Machine-learning estimates, not calculations

- wurtzite GaN, Mo in place of one Ga atom paired with a Ni atom occupying a Ga site: ML-predicted HSE06 binding energy (positive if they attract) (Mo_Ga(+2) + Ni_Ga(-1) → Mo_Ga–Ni_Ga(+1)) 0.94 eV
- A-type La2O3, first-neighbour pair formed by interstitial Be and the Ba-on-La substitution: ML-estimated HSE06 (remark: shallow levels aren't counted) transition level below conduction band (+1/-1) 1.22 eV
- diamond cubic Si (Fd-3m), Pt substituting for Si paired with interstitial Fe at nearest-neighbour distance: ML-estimated HSE06 (remark: shallow levels aren't counted) location of ε(+1/0) above the valence band edge 0.46 eV
- quartz-type GeO2, substitutional Sc on the Ge site and S on the O sublattice side by side: ML-predicted HSE06 binding energy with pair and constituents neutral 1.51 eV
- rhombohedral LaAlO3, Au on interstitial sites with charge +3: ML-HSE06 kinetic barrier to long-range diffusion 2.24 eV
- monoclinic HfO2, Sr_Hf-Na_i complex: ML-predicted HSE06 binding energy (positive if they attract) (Fermi level at mid-gap) 0.66 eV
- wurtzite AlN, extra Mn atom between lattice sites next to Ti at a site normally held by Al: surrogate HSE06 (remark: shallow levels aren't counted) +2/+1 level relative to the VBM 2.4 eV
- rutile SnO2, Na_Sn substitutional defect adjacent to the Fe_Sn substitutional defect: estimated HSE06 binding energy (positive if they attract) (Fermi level at the conduction band's bottom) 0.28 eV
- orthorhombic Si2N2O, complex of the Nb_Si substitutional defect and interstitial Cl at nearest-neighbour separation: ML-estimated HSE06 (remark: shallow levels aren't counted) transition level above valence band (+2/+1) 1.17 eV
- InP (F-43m), Mn in interstitial configuration carrying total charge +1, zinc-blende: ML-r2SCAN long-range migration barrier 0.63 eV
- ZnS (F-43m), Ba on Zn moving with a neighbouring V_Zn with charge -2, zinc-blende: ML-predicted HSE06 hopping barrier for long-range diffusion 1.85 eV
- GaP, substitutional Br on the P sublattice diffusing with a P vacancy with charge -1, zinc-blende: estimated HSE06 diffusion barrier 2.95 eV